Estimated by a model fitted to DFT

Formula & Functional & Remark & Work of separation [J/m²] \\
\hline
P6$_{3}$mc AlN(10-10) covered by I4$_{1}$/amd GdVO$_{4}$(110) & estimated r2SCAN+rVV10 & - & 1.3 \\
Ibam Ba2ZnAs2(010) on I-4 BAsO4(100) & estimated r2SCAN+rVV10 & - & 0.71 \\
Fm-3m HfO$_{2}$(111) covered by Fm-3m Th(111) & estimated r2SCAN+rVV10 & this method failed a lab check: work of separation & 1.94 \\
I4/mmm Mn2Au(110) on P42/mnm MoO2(101) & estimated r2SCAN+rVV10 & - & 2.17 \\
Pm-3m CoGa(111) covered by Fd-3m LaPt$_{2}$(111) & estimated r2SCAN+rVV10 & - & 3.11 \\
Fm-3m BaTe(100) covered by Fd-3m YNi$_{2}$(100) & estimated r2SCAN+rVV10 & this method failed a lab check: work of separation & 1.33 \\
I4/mcm Nb$_{5}$Ge$_{3}$(110) covered by Cmcm CaAg(010) & estimated r2SCAN+rVV10 & - & 2.11 \\
Fm-3m Pt(110) on Im-3m Nb(110) & estimated r2SCAN+rVV10 & - & 5.52 \\
Fm-3m ScSb(100) covered by Fm-3m Fe$_{3}$Al(100) & estimated r2SCAN+rVV10 & - & 2.74 \\
Fm-3m PrN(100) covered by Pm-3m Pd$_{3}$Sn(100) & estimated r2SCAN+rVV10 & this method failed a lab check: work of separation & 2.09 \\
Pnnm FeSe$_{2}$(001) covered by P6$_{3}$/mmc Zr(10-11) & estimated r2SCAN+rVV10 & this method failed a lab check: work of separation & 3.5 \\
P-43n Ag$_{3}$PO$_{4}$(100) covered by C2/m Ni$_{3}$Sn$_{4}$(001) & estimated r2SCAN+rVV10 & this method failed a lab check: work of separation & 1.61 \\
C2/m CoGe(110) on P-3m1 Mg3Sb2(10-11) & estimated r2SCAN+rVV10 & this method failed a lab check: work of separation & 1.61 \\
P4$_{2}$/mmc PtS(001) covered by P6$_{3}$/mmc TiSe(10-10) & estimated r2SCAN+rVV10 & this method failed a lab check: work of separation & 1.87 \\
P6$_{3}$/mmc Tc(0001) covered by P6$_{3}$/mcm Hf$_{5}$Si$_{3}$(0001) & estimated r2SCAN+rVV10 & - & 4.56 \\
Ni(111) on Ti-ended Ti2GaC(0001) (211 MAX structure) & estimated r2SCAN+rVV10 & this method has passed no lab check, and failed one on pairs that react & 5.37 \\
Im-3m Ta(100) covered by P6$_{3}$/mcm Sc$_{5}$Ge$_{3}$(0001) & estimated r2SCAN+rVV10 & - & 2.92 \\
Rh(001) on MgSiN2(100) (β-NaFeO2 structure) & estimated r2SCAN+rVV10 & this method failed its lab check & 2.89 \\
F-43m ScPdSb(110) covered by I-42m Zr$_{3}$GeO$_{8}$(101) & estimated r2SCAN+rVV10 & - & 1.89 \\
P-4m2 Si$_{3}$Ge(110) [diamond structure (100)] covered by P-43m Cu$_{3}$NbS$_{4}$(100) & estimated r2SCAN+rVV10 & - & 1.25 \\
Pc Ag$_{2}$ZnSiS$_{4}$(010) covered by Cmcm TaB(010) & estimated r2SCAN+rVV10 & this method failed a lab check: work of separation & 2.49 \\
P6$_{3}$/mmc NbSe$_{2}$(0001) covered by Fm-3m HfB$_{12}$(110) & estimated r2SCAN+rVV10 & - & 1.64 \\
P2$_{1}$3 RuSi(100) covered by Fm-3m CaO(100) & estimated r2SCAN+rVV10 & - & 1.49 \\
Pt(111) bonded to In$_{2}$O$_{3}$(01−12) (corundum type) & estimated r2SCAN+rVV10 & this method failed a lab check: a work of adhesion's change between two substrates & 1.76 \\
P6$_{3}$/mmc Nb$_{4}$AlC$_{3}$(0001) covered by Im-3m Mo(110) & estimated r2SCAN+rVV10 & - & 5.04 \\
Cmcm Sr$_{3}$Sn$_{2}$O$_{7}$(100) covered by Fm-3m Co$_{2}$FeSi(100) & estimated r2SCAN+rVV10 & this method failed a lab check: work of separation & 1.95 \\
P6222 NbSi2(10-10) on Pm-3m AuZn(100) & estimated r2SCAN+rVV10 & - & 2.71 \\
C222$_{1}$ BaNb$_{2}$O$_{6}$(010) covered by Pnma Ni$_{3}$B(011) & estimated r2SCAN+rVV10 & this method failed a lab check: work of separation & 1.41 \\
Fm-3m Pt(111) on Pn-3m Ag2O(110) & estimated r2SCAN+rVV10 & this method failed a lab check: work of separation & 2.15 \\
Cmmm BiTi$_{8}$O$_{7}$(010) covered by I4$_{1}$/amd Mo$_{2}$N(001) & estimated r2SCAN+rVV10 & - & 2.92 \\
P63/mmc Ru(10-10) on Pa-3 RuSe2(100) & estimated r2SCAN+rVV10 & this method failed a lab check: work of separation & 2.85 \\
Cmc2$_{1}$ BaZnF$_{4}$(110) covered by P4/mmm TiAl(101) & estimated r2SCAN+rVV10 & this method failed a lab check: work of separation & 1.38 \\